SnCu$_3$Ca$_4$O$_9$ [Pm$\bar{3}$n] was studied in ML-r2SCAN shifted to the HSE06 gap, where its absorption threshold for vertical transitions at α = 10 μm⁻¹ equals 3.38 eV.

Pb2Cu3Y4O11 [P2/m] was studied in ML-r2SCAN shifted to the HSE06 gap, where its absorption threshold for vertical transitions at α = 10 μm⁻¹ equals 3.40 eV.

Ba2MgUO6 [P21/c] was studied in ML-r2SCAN+rVV10 shifted to the HSE06 gap, where its absorption threshold for vertical transitions at α = 10 μm⁻¹ equals 5.01 eV.

Within ML-r2SCAN+rVV10 shifted to the HSE06 gap, ZnYCsS$_3$ [Cmcm] is found to have an absorption threshold for vertical transitions at α = 10 μm⁻¹ of 4.34 eV.

CeSrAg$_2$O$_4$ [P2/m] was studied in ML-r2SCAN shifted to the HSE06 gap + spin-orbit coupling, where its absorption threshold for vertical transitions at α = 10 μm⁻¹ equals 3.58 eV.

Within ML-r2SCAN+rVV10 shifted to the HSE06 gap, SbPSe [P1] is found to have an absorption threshold for vertical transitions at α = 10 μm⁻¹ of 1.92 eV.

Within ML-r2SCAN+rVV10 shifted to the HSE06 gap, LaCaTl$_2$Se$_4$ [P2/m] is found to have an absorption threshold for vertical transitions at α = 10 μm⁻¹ of 2.46 eV.

Li2CdZrCl8 [I-4] was studied in ML-r2SCAN shifted to the HSE06 gap, where its absorption threshold for vertical transitions at α = 10 μm⁻¹ equals 4.63 eV.